Estimates, from a fitted model

For each compound: ML-estimated forbidden gap [electron volts]; ML-estimated bulk modulus [GPa]; ML-estimated melting point T_m [K]; ML-estimated total thermal conductivity [W m⁻¹ K⁻¹]; ML-estimated hardness H [gigapascals]
WGd₃O₆I₃: 2.64 61 1736 1.38 4.29
In₂Mg₂S₂Se₃: 2.36 40.2 1293 2.43 2.02
Cd₀.₉₂₆In₀.₀₆₆Te₀.₉₆₇₇Se₀.₀₄₀₃: 1.45 40.8 1209 2.07 0.81
AgFSe6 (Pca21): 1.82 20.8 531 0.57 1.15
GeSe₂O₅.₈₈S₀.₁₂: 5.13 36.6 876 3.98 4.27
K₂Fe₀.₉₅Ni₀.₀₅Ge₃Se₈ (P2₁): 1.80 20.8 886 0.80 1.70
Nb₂SrK₂O₇ (I4/mmm): 3.37 94 1677 1.90 5.7
Ta₄Ba₃Tb₂S₁₆: 1.52 54 1546 0.71 2.65
BiCrS3: 0.63 54 1244 1.03 2.64
Ta₂K₃PS₁₁: 2.27 18.5 972 0.98 1.35
RuBa₂O₃F₂: 1.04 77 1600 2.23 4.45
BCl₃O₉: 7.05 14.4 345 2.57 1.61
AuLa₃O₆: 2.62 129 2039 2.61 7.1
WInPr₃O₉: 3.49 143 1940 1.45 7.5
CaHo₀.₀₄O₆Sr₂Tb₀.₉₆: 4.08 106 2160 1.98 6.5
Ba₀.₂₁Sr₁.₇₉ZnWO₆: 3.65 140 1906 2.36 7.9